RuTlMnI6O18 in R-3 | ML-r²SCAN | estimated gap slope with log volume 0.42 eV
KLiWO4 in P63 | ML-r²SCAN | estimated gap slope with log volume -0.91 eV
AuGdO3 in Pnma | ML-r²SCAN | estimated gap slope with log volume -1.36 eV
RhMgCuF6 in P42nm | ML-r²SCAN | estimated gap slope with log volume -0.63 eV
WMnO2 in C2/m | ML-r2SCAN+U | estimated gap slope with log volume 0.32 eV
W3Mg2O8 in R3m | ML-r2SCAN+U | estimated gap slope with log volume -0.02 eV
InBiSr2S5 in Cmc21 | ML-r2SCAN+rVV10 | estimated gap slope with log volume 0.42 eV
BaTb4Ge2Se10 in P21/c | ML-r²SCAN (remark: 4f levels left out) | estimated gap slope with log volume 1.46 eV
Pb5V2Ga in P-1 | ML-r2SCAN+U | estimated gap slope with log volume 0.84 eV
AgTlSnS4 in Imma | ML-r²SCAN | estimated gap slope with log volume -3.43 eV
Te4OsRuBr12Cl12 in P-1 | ML-r2SCAN+rVV10 | estimated gap slope with log volume 0.46 eV
VCu2F8 in P21/c | ML-r²SCAN | estimated gap slope with log volume 0.66 eV
NiGeO3 in C2/m | ML-r2SCAN+rVV10 | estimated gap slope with log volume -2.52 eV
C16H36Ag2Ni4O5 in C2 | ML-r2SCAN+rVV10 | estimated gap slope with log volume 0.45 eV
Gd2TeO6 in P21/c | ML-r²SCAN | estimated gap slope with log volume -4.44 eV
InLiSiO4 olivine | ML-r²SCAN | estimated gap slope with log volume -5.76 eV
BiSrSbO6 in P-31c | ML-r2SCAN+rVV10 | estimated gap slope with log volume -2.66 eV
V2K2S6 in Immm | ML-r2SCAN+rVV10 | estimated gap slope with log volume 1.63 eV
VY15O24 in P1 | ML-r2SCAN+U | estimated gap slope with log volume 0.76 eV
Sn3Ag8HfGe4O20 in P212121 | ML-r²SCAN | estimated gap slope with log volume -0.55 eV
EuCuPS4 in I41/acd | ML-r²SCAN | estimated gap slope with log volume 0.90 eV
KMo2O13P3 in P21/c | ML-r2SCAN+U | estimated gap slope with log volume -0.60 eV
KC4O3N2H4I in P21/c | ML-r²SCAN | estimated gap slope with log volume -0.04 eV
BeSc4MgTe8 in P3 | ML-r2SCAN+rVV10 | estimated gap slope with log volume 2.22 eV
MoMg2CdN4 in Pmn21 | ML-r²SCAN | estimated gap slope with log volume -2.81 eV
Y2SiS5 in Pbam | ML-r²SCAN | estimated gap slope with log volume 0.56 eV
CdIn3AsSe4 in P1 | ML-r2SCAN+rVV10 | estimated gap slope with log volume -1.07 eV
Ta2Ba6O11 in P1 | ML-r²SCAN | estimated gap slope with log volume -2.09 eV
BaV(AsO4)2 in C2/m | ML-r2SCAN+U | estimated gap slope with log volume -0.03 eV
Ca3AsP2 in P-62m | ML-r²SCAN | estimated gap slope with log volume 0.19 eV
ScLaCaO4 in Pnma | ML-r²SCAN | estimated gap slope with log volume 0.10 eV
NaAgMnTe2 in P3m1 | ML-r2SCAN+rVV10 | estimated gap slope with log volume 0.80 eV